Estimated by a model fitted to DFT

Crystal	Theory	Remark	Result
I4_1/amd YSi2 (001)/Pm-3m NbIr3 (100) interface	ML-estimated r2SCAN+rVV10	-	work of separation per unit area 6.53 J/m2
Fd-3m MgCu2 (110)/Fm-3m LaS (100) interface	ML-estimated r2SCAN+rVV10	-	work of separation per unit area 1.72 J/m2
B-terminated aluminium diboride-structured HfB2 (0001) with a Mg (0001) overlayer	ML-estimated r2SCAN+rVV10	this method has passed no lab check, and failed one on pairs that react	interface separation energy 3.73 J/m2
rock salt-structured NbN (110) with a Pd (111) overlayer	ML-estimated r2SCAN+rVV10	this method has passed no lab check, and failed one on pairs that react	interface separation energy 3.9 J/m2
P6/mmm TaB2 (0001)/Pm-3m NdCd (110) interface	ML-estimated r2SCAN+rVV10	-	work of separation per unit area 3.36 J/m2
I4/mcm Hf2Ge(211) on P63/mmc AlTi4N3(0001)	ML-estimated r2SCAN+rVV10	-	work of separation per unit area 4.15 J/m2
Fm-3m Ag (111)/P6_3/mcm Ti5Si3 (0001) interface	ML-estimated r2SCAN+rVV10	-	work of separation per unit area 2.38 J/m2
I41/a CaMoO4(001) on I-42d SiO2(100)	ML-estimated r2SCAN+rVV10	-	work of separation per unit area 1.68 J/m2
P-62m TaN (10-11)/R-3c LaCuO3 (10-14) interface	ML-estimated r2SCAN+rVV10	-	work of separation per unit area 4.15 J/m2
P6_3/mmc Ru (0001)/P4/nmm ZrS (001) interface	ML-estimated r2SCAN+rVV10	-	work of separation per unit area 2.4 J/m2
P63mc GaN(10-10) on Pnnm RuAs2(010)	ML-estimated r2SCAN+rVV10	-	work of separation per unit area 1.79 J/m2
Imm2 Cu2GeTe3 (010)/P2_1/m ZrS3 (001) interface	ML-estimated r2SCAN+rVV10	this method failed a lab check: work of separation	work of separation per unit area 0.23 J/m2